Estimates, from a fitted model

For each compound: ML-estimated band gap [eV]; ML-estimated mean atomic volume [Å³]; ML-estimated energy of formation [eV/at.]; ML-estimated coefficient of thermal conductivity [W/(m K)]; ML-estimated Debye temperature [K]
C4H3Cl2HgN2 = 3.1 14.14 -0.04 1.56 184
Si0.95N0.05 = 0.8 19.42 -0.03 20.1 574
InSiSe3 = 1.8 25.1 -0.59 1.32 200
WSe1.6O0.4 = 1.5 19.14 -0.81 15.0 220
RbCr2Se3 = 0.8 24.2 -0.91 1.59 201
AgCd2Ga0.9Al0.1Te4 = 1.3 31.4 -0.40 1.17 168
K6Ta0.9Nb3.1S25 = 2.0 24.8 -0.91 1.04 214
Si6P (space group R-3m) = 1.2 19.47 -0.11 20.6 582
Zn2.95Cd0.05P2 = 1.4 18.71 -0.35 3.58 333
RbZn2BBr1.98Cl0.02O3 = 5.9 23.0 -1.98 1.84 207
In3K3O16Pr4Si2 = 4.4 14.29 -2.91 1.79 406
YbHoS3 (space group Pnma) = 2.0 22.1 -2.28 1.54 267
TaZnO3 = 3.0 12.81 -2.50 2.28 338
Cu0.2Sr0.8BF5 = 5.0 12.67 -3.40 1.75 335
Li0.29Cu1.71ZnSnS4 = 1.5 20.0 -0.65 2.81 307
Li4ZrZnS5 = 2.7 18.23 -1.50 1.64 373
Eu0.1Ba0.9ZrS3 = 1.5 24.7 -2.13 1.10 290
NaZnN = 1.4 12.94 -0.23 7.1 461
Eu3P3.6V2.4O6N8 = 1.8 11.87 -1.91 4.95 459
GeZnSb2 = 0.54 28.1 -0.08 7.4 259
Cs3Y1.3Sc0.7Br9 = 4.5 36.0 -2.18 0.495 142
W0.75Pd0.25S2 = 0.9 18.58 -0.63 14.0 245
GaSeCl7 (space group Pc) = 3.4 28.8 -0.83 0.93 153
AlIn10Cu2S19 = 1.5 22.1 -0.75 2.11 265